Estimates from a network trained on simulations for known or invented materials.

When an orthorhombic AuSn4 (010) contact on rhombohedral NaRhO2 (10-14) is calculated with ML-r2SCAN+rVV10 with HSE06 band edges (remark: this method failed a lab check), the n-SBH is 1.95 eV.
We ran ML-r2SCAN+rVV10 with HSE06 band edges on Pm-3m MgAu(110) on Pmn21 Cu2HgSiSe4(010) (remark: this method failed a lab check) and found that its n-SBH is 0.04 eV.
When Pm-3m YMg(100) on Fm-3m NaCl(100) is calculated with ML-r2SCAN+rVV10 with HSE06 band edges (remark: this method failed a lab check), the n-SBH is 0.80 eV.
We ran ML-r2SCAN+rVV10 with HSE06 band edges on a cubic zirconium nitride (100) contact on cubic iron monosilicide (100) (remark: this method failed a lab check) and found that its n-SBH is 0.79 eV.
When P6/mmm ScB2(10-11) on I-42d MgGeP2(101) is calculated with ML-r2SCAN+rVV10 with HSE06 band edges (remark: this method failed a lab check), the n-SBH is 0.87 eV.
When a titanium disilicide (111) [Fddd] contact on rhombohedral yttrium oxyfluoride (0001) is calculated with ML-r2SCAN+rVV10 with HSE06 band edges (remark: this method failed a lab check), the n-SBH is 3.02 eV.
When a cubic nickel monoaluminide (110) contact on tetragonal barium molybdate (001) is calculated with ML-r2SCAN+rVV10 with HSE06 band edges (remark: this method failed a lab check), the n-SBH is 0.85 eV.
We ran ML-r2SCAN+rVV10 with HSE06 band edges on a cubic LaMg2 (100) contact on tetragonal Zr3GeO8 (101) (remark: this method failed a lab check) and found that its n-SBH is 0.97 eV.
We ran ML-r2SCAN+rVV10 with HSE06 band edges on a cubic scandium trialuminide (110) contact on monoclinic yttrium niobate (010) (remark: this method failed a lab check) and found that its n-SBH is 0.49 eV.
We ran ML-r2SCAN+rVV10 with HSE06 band edges on a tantalum nitride (11-20) [P-6m2] contact on cubic germanium (111) (remark: this method failed a lab check) and found that its n-SBH is 0.65 eV.
When a hexagonal LiPd (0001) contact on rhombohedral barium hexafluorostannate (01-12), fit 2 is calculated with ML-r2SCAN+rVV10 with HSE06 band edges (remark: this method failed a lab check), the n-SBH is 0.46 eV.
We ran ML-r2SCAN+rVV10 with HSE06 band edges on a hexagonal ruthenium (0001) contact on hexagonal tungsten diselenide (0001) (remark: this method failed a lab check) and found that its n-SBH is 0.57 eV.